Estimated by a model fitted to DFT

surrogate HSE predicts that the (Cl<sub>O</sub> + Se<sub>O</sub>) complex in α-Al<sub>2</sub>O<sub>3</sub> has a binding energy E<sub>b</sub> for Cl<sub>O</sub><sup>+</sup> + Se<sub>O</sub><sup>+</sup> → (Cl<sub>O</sub>–Se<sub>O</sub>)<sup>2+</sup> (positive = bound) of 0.12 eV.